Learned estimates of DFT results for possibly hypothetical materials

Compound	Symmetry	Case	Functional	Result
Cs2Cd2Te3	C2/m	-	ML-DFT-r2SCAN	isotopically pure average lattice thermal conductivity at 300 K (r2SCAN, BTE) 0.42 W m-1 K-1
Mg2SeCl2	R-3m	at 300 K	ML-r2SCAN+rVV10	phonon thermal conductivity of the isotopically pure crystal 5.7 W m-1 K-1
Sr4SiTeSe	#24	absolute temperature 300 K	ML-DFT-r2SCAN	phonon thermal conductivity of the isotopically pure crystal 1.29 W m-1 K-1
Cr3SbAsO8	#14	absolute temperature 300 K	ML-r2SCAN+U	phonon thermal conductivity of the isotopically pure crystal 12.6 W m-1 K-1
Ag3NbTa2N6	#166	absolute temperature 300 K	ML-DFT-r2SCAN	phonon thermal conductivity of the isotopically pure crystal 4.5 W m-1 K-1
In3SbTe6	#11	absolute temperature 300 K	ML-r2SCAN+rVV10	phonon thermal conductivity of the isotopically pure crystal 0.48 W m-1 K-1
SrPbYBiO6	Pc	at 300 K	ML-DFT-r2SCAN	phonon thermal conductivity of the isotopically pure crystal 2.19 W m-1 K-1
SnMn2Si2O8	#3	temperature: 300	ML-DFT-r2SCAN	isotopically pure average lattice thermal conductivity at 300 K (r2SCAN, BTE) 4.8 W m-1 K-1
Rh2HgS4	#227	-	ML-DFT-r2SCAN	isotopically pure average lattice thermal conductivity at 300 K (r2SCAN, BTE) 6.4 W m-1 K-1
HfBa2Se2S2	#139	absolute temperature 300 K	ML-r2SCAN+rVV10	phonon thermal conductivity of the isotopically pure crystal 2.71 W m-1 K-1
CdNa2SiO4	#82	absolute temperature 300 K	ML-DFT-r2SCAN	phonon thermal conductivity of the isotopically pure crystal 3.21 W m-1 K-1
InCuBaSe3	#63	absolute temperature 300 K	ML-r2SCAN+rVV10	phonon thermal conductivity of the isotopically pure crystal 1.16 W m-1 K-1
Ga2SiTeS2	#122	temperature: 300	ML-DFT-r2SCAN	isotopically pure average lattice thermal conductivity at 300 K (r2SCAN, BTE) 5.3 W m-1 K-1
LuSbO4	#14	absolute temperature 300 K	ML-DFT-r2SCAN	phonon thermal conductivity of the isotopically pure crystal 7.4 W m-1 K-1
SnPbTeSe	#160	absolute temperature 300 K	ML-r2SCAN+rVV10	phonon thermal conductivity of the isotopically pure crystal 1.13 W m-1 K-1
InKTe2	#115	absolute temperature 300 K	ML-r2SCAN+rVV10	phonon thermal conductivity of the isotopically pure crystal 1.62 W m-1 K-1